# Machine-learning estimates for materials that may not exist

When orthorhombic CaGaSn(AsO4)3 [Fmmm] is calculated with ML-r²SCAN+U shifted to the HSE06 gap, the estimated onset–gap separation (E_onset − E_gap) is 0.742 eV. We ran ML-DFT (r2SCAN) on hexagonal BaCu3Si2 [P6/mmm] and found that its imaginary part of the dielectric constant due to interband transitions at 2 eV is 11.8.